Surrogate-model predictions

- rhombohedral YOF(0001) with a hexagonal TaS2(0001) overlayer: surrogate r²SCAN+rVV10 (remark: this method failed a lab check: work of separation) work of separation per unit area 0.3 J m-2
- hexagonal HfB2(10-11) with an orthorhombic PtSi(100) overlayer: surrogate r²SCAN+rVV10 work of separation per unit area 3.2 J m-2